Ti2In5 on Si(111), with segregated S by ML-r²SCAN with HSE06 band edges (remark: this method failed a lab check) → φBn 0.4 eV
interface of YInO3 with BaxPb1−xTiO3 (x = 0.5) on BiScO3(001) by an ML model of a dielectric-dependent hybrid + SOC (remark: this method failed a lab check) → valence band offset of YInO3 with respect to Ba0.5Pb0.5TiO3 -0.7 eV
Ca6SiF12 [#148] by ML-r2SCAN (remark: without LO-TO splitting) → highest phonon wavenumber at q = 0 (without LO–TO splitting) 578 cm^-1
Ta2Si6Mo [#9] by ML-r2SCAN (remark: without LO-TO splitting) → highest phonon wavenumber at q = 0 (without LO–TO splitting) 453 cm^-1
Ta(110)/Ga2O3(100) (β-gallia type) interface by ML-r²SCAN+rVV10 (remark: this method failed a lab check) → work of separation (WoS) 2.0 J/m2
Ge6SiO8 (10-10) surface [#186] by ML-r2SCAN → E_surf 0.4 J/m2
LaPa2O6 [#164] by ML-r2SCAN → E_form -3.9 eV per atom
amorphous Ta87Lu13 oxide by ML-r2SCAN (remark: a learned potential made the glass) → DC dielectric constant 18